# Learned estimates of DFT results for materials that may not exist (not simulated directly)

ML-r2SCAN meta-GGA run on β-Ga2O3 (-201)–YGa2 interface finished: interfacial energy = -1.4 J m-2
ML-r2SCAN meta-GGA run on YInN2(100) slab (P4/mmm) finished: surface energy = 1.1 J m-2
ML-r2SCAN meta-GGA run on Ba2MgWO6 (Fm-3m) finished: static dielectric constant κ = 20
ML-HSE06 hybrid DFT run on CdSnAs2 (I-42d), (001) surface, from the bulk band edges finished: valence band maximum below the vacuum level = 5.1 eV